Estimated by a model fitted to DFT

[surrogate HSE06 hybrid DFT] zinc-blende gallium(III) arsenide, complex of Mn incorporated on the Ga sublattice and a Fe interstitial defect (Mn_Ga–Fe_i): binding energy for Fermi energy at the conduction band edge (isolated defects minus complex) = 0.32 eV